Calculated results with some random noise added

diamond cubic Si (Fd$\bar{3}$m), Te on a lattice site neighboring In on a lattice site (TeSi–InSi) by approximate HSE06 hybrid DFT -> (+/0) CTL above the VBM 1.16 eV